A fitted model's guesses for real and hypothetical materials (not first-principles results):

Formula & Space group & Theory & Static k value \\
\hline
NiCa$_{5}$W$_{2}$O$_{12}$ & R3, No. 146 & ML-HSE06 & 18.3 \\
CsK$_{3}$Mn$_{2}$Si$_{4}$O$_{14}$ & P2$_{1}$/m, No. 11 & ML-r2SCAN+U and HSE06 & 7.5 \\
Li9NdCd3P6 & P3m1 & ML-r2SCAN and r2SCAN+rVV10 & 20.0 \\
BeHg$_{3}$Mo$_{5}$S$_{20}$ & P$\bar{1}$, No. 2 & ML-r2SCAN and r2SCAN+rVV10 & 9.4 \\
PtC$_{6}$N$_{4}$H$_{12}$Cl$_{2}$ & P$\bar{1}$, No. 2 & ML-r2SCAN and r2SCAN+rVV10 & 3.97 \\
Sr$_{4}$PdTi$_{3}$O$_{12}$ & P$\bar{1}$, No. 2 & ML-r2SCANh & 122 \\
Sr$_{2}$GeO$_{4}$ & R$\bar{3}$, No. 148 & ML-r²SCAN & 9.0 \\
CdSi$_{17}$Ag$_{2}$Se$_{5}$S$_{31}$ & P$\bar{1}$, No. 2 & ML-r²SCAN & 6.10 \\
La$_{6}$CrO$_{12}$ & R$\bar{3}$, No. 148 & ML-r²SCAN & 37.3 \\
LuZnGaO$_{4}$ & R3m, No. 160 & ML-r²SCAN & 12.6 \\
Ba$_{14}$ThGe$_{7}$Pb$_{2}$O$_{32}$ & Pnma, No. 62 & ML-r²SCAN & 19.3 \\
GaPO4 & R3 & ML-r²SCAN & 4.73 \\
Tl$_{3}$CoCl$_{5}$ & I4/mcm, No. 140 & ML-r2SCAN+rVV10 and PBEsol+U & 17.4 \\
Sr4Ti9SnPd2O28 & P21/m & ML-r²SCAN & 29.3 \\
Ra$_{5}$SnS$_{6}$ & C2/m, No. 12 & ML-r2SCAN and r2SCAN+rVV10 & 31.7 \\
UTi$_{3}$Mn$_{4}$O$_{12}$F$_{4}$ & Cc, No. 9 & ML-r2SCAN+U+rVV10 and HSE06 & 23.1 \\